amorphous Sn44Co28In28 oxide / ML-r2SCAN+rVV10 (remark: a learned potential made the glass) / formation energy: -1.77 eV/atom
amorphous Zr2Si3 (2.599 g/cc) / ML-r2SCAN+rVV10 (remark: a learned potential made the glass) / formation energy: -0.37 eV/atom
amorphous FeZrCoGe (atomic ratio Fe:Zr:Co:Ge = 76:12:7:5) / ML-r2SCAN (remark: a learned potential made the glass) / formation energy: 0.03 eV/atom
amorphous Hf–La–In–O (20.5 at.% Hf, 12.2 at.% La, 3.2 at.% In and 64.1 at.% O) / ML-r2SCAN+rVV10 (remark: a learned potential made the glass) / formation energy: -3.61 eV/atom
amorphous Si73Zr27 oxide / ML-r2SCAN+rVV10 (remark: a learned potential made the glass) / formation energy: -3.12 eV/atom
amorphous Hf–Y–Si–Ba–O–N (18.9 at.% Hf, 9.6 at.% Y, 7.6 at.% Si, 4 at.% Ba, 36.5 at.% O and 23.3 at.% N) / ML-r2SCAN+rVV10 (remark: a learned potential made the glass) / formation energy: -2.78 eV/atom
amorphous AsTeSe (atomic ratio As:Te:Se = 32:49:19) / ML-r2SCAN+rVV10 (remark: a learned potential made the glass) / formation energy: 0.08 eV/atom
amorphous Sn–In–Al–O (21.7 at.% Sn, 8.2 at.% In, 5.7 at.% Al and 64.3 at.% O) / ML-r2SCAN+rVV10 (remark: a learned potential made the glass) / formation energy: -1.96 eV/atom
amorphous Ge43Te40Se17 / ML-r2SCAN+rVV10 (remark: a learned potential made the glass) / formation energy: 0.00 eV/atom
amorphous Ta–Bi–Ti–O (19.2 at.% Ta, 10.9 at.% Bi, 1.9 at.% Ti and 68.1 at.% O) / ML-r2SCAN+rVV10 (remark: a learned potential made the glass) / formation energy: -2.61 eV/atom
amorphous Si–La–Al–O (20.5 at.% Si, 11.5 at.% La, 3.9 at.% Al and 64.1 at.% O) / ML-r2SCAN+rVV10 (remark: a learned potential made the glass) / formation energy: -3.29 eV/atom
amorphous Ge–Al–Y–Ga–O (14.8 at.% Ge, 10 at.% Al, 8.9 at.% Y, 3.3 at.% Ga and 63 at.% O) / ML-r2SCAN+rVV10 (remark: a learned potential made the glass) / formation energy: -2.63 eV/atom
amorphous Ni60N26Ge7Zr7 / ML-r2SCAN (remark: a learned potential made the glass) / formation energy: -0.13 eV/atom
amorphous La–Ti–Si–O (23.5 at.% La, 10.1 at.% Ti, 3.7 at.% Si and 62.8 at.% O) / ML-r2SCAN+rVV10 (remark: a learned potential made the glass) / formation energy: -3.62 eV/atom
amorphous FeLaB (atomic ratio Fe:La:B = 68:7:25) / ML-r2SCAN (remark: a learned potential made the glass) / formation energy: 0.03 eV/atom
amorphous Al95Si5 oxide / ML-r2SCAN+rVV10 (remark: a learned potential made the glass) / formation energy: -3.21 eV/atom
amorphous GeSbSe (atomic ratio Ge:Sb:Se = 41:14:45) / ML-r2SCAN+rVV10 (remark: a learned potential made the glass) / formation energy: -0.08 eV/atom
amorphous Ti–B–Si–O (14.6 at.% Ti, 13.1 at.% B, 7.8 at.% Si and 64.5 at.% O) / ML-r2SCAN+rVV10 (remark: a learned potential made the glass) / formation energy: -2.92 eV/atom
amorphous AlAsSe (atomic ratio Al:As:Se = 44:15:41) / ML-r2SCAN+rVV10 (remark: a learned potential made the glass) / formation energy: -0.71 eV/atom
amorphous Sn–Zn–Ga–O (25.1 at.% Sn, 10 at.% Zn, 1.8 at.% Ga and 63 at.% O) / ML-r2SCAN+rVV10 (remark: a learned potential made the glass) / formation energy: -1.72 eV/atom
amorphous Al74Mo26 oxide / ML-r2SCAN+rVV10 (remark: a learned potential made the glass) / formation energy: -2.90 eV/atom
amorphous Al64Lu24Zn7Si5 oxide / ML-r2SCAN+rVV10 (remark: a learned potential made the glass) / formation energy: -3.25 eV/atom
amorphous Si79Co21 oxide / ML-r2SCAN+rVV10 (remark: a learned potential made the glass) / formation energy: -2.80 eV/atom
amorphous AsTeSe (atomic ratio As:Te:Se = 39:22:39) / ML-r2SCAN+rVV10 (remark: a learned potential made the glass) / formation energy: 0.03 eV/atom